Estimates from a network trained on simulations for real and hypothetical materials (not first-principles results):

PrLa7W12O48 (praseodymium lanthanum tungsten oxide) [Cm] was studied in ML-HSE (remark: 4f levels left out), where its predicted Eg equals 5.85 eV. Within ML-r²SCAN, intermetallic Ca8Fe2Ga [F-43m] is found to have a ΔHf of 0.08 eV per atom. R-3 CaSnO3(10-14) on Cmc21 Si2N2O(110) was studied in ML-r²SCAN+rVV10 (remark: this method failed a lab check), where its ideal work of separation equals 2.25 J/m^2. Within ML-r²SCAN with HSE06 band edges, a native oxygen interstitial in Cs4PbO4 (cesium lead oxide) [P-1] (remark: further charges may be stable) is found to have a (0/+1) defect level above the top of the valence band of 0.81 eV. N in Cu at 400 K was studied in ML-r²SCAN, where its grain boundary segregation free energy equals -0.68 eV. amorphous Si49B32S19 oxynitride with 6% N was studied in ML-r²SCAN+rVV10 (remark: a learned potential made the glass), where its formation energy equals -2.52 eV per atom. Within ML-r²SCAN+rVV10, MnO6Si2(11-1) surface [C2/m] is found to have a γ_surf of 0.94 J/m^2. Within ML-r²SCAN, Li3AlF6 (lithium aluminum fluoride) [Pm-3n] is found to have a compression modulus of 72 GPa. the amorphous Hf0.6Nd0.4O1.8/InGaSb2 insulator-semiconductor interface was studied in ML-r²SCAN with hybrid band edges (remark: a learned potential made the glass; this method failed a lab check; 4f levels left out), where its conduction band discontinuity (barrier for electrons) equals 2.94 eV. The (001) surface of Sn3Ge [P-1] was studied in ML-r²SCAN, where its vacuum work function equals 4.39 eV. the SrS2(001)/KCl(100) heterojunction was studied in ML-r²SCAN+rVV10 with HSE06 band edges, where its valence band discontinuity ΔEv (positive if higher in the film) equals 1.14 eV. Within ML-r²SCAN, CsCl2 [C2/m] is found to have an average electron effective mass of 3.2 mₑ. Within ML-HSE06 + spin-orbit coupling, the junction between InGaAs (31.25% In) and AlP, coherently strained to (001)-oriented In0.625Ga0.375P (remark: this method failed a lab check) is found to have a conduction band discontinuity ΔEc (positive if higher in the second layer) of 0.03 eV. Within ML-r²SCAN+rVV10, the (001) surface of NaGaO2F2 [P21] is found to have an ionization energy of 5.61 eV. Within ML-r²SCAN+rVV10, intermetallic CdSn2Bi2 [I4/mmm] is found to have a Drude plasma energy ħΩ_p of 6.82 eV. monolayer PtTe2 on Au(100) was studied in ML-r²SCAN+rVV10 with HSE06 band edges (remark: this method failed a lab check), where its n-type SBH equals 0.79 eV.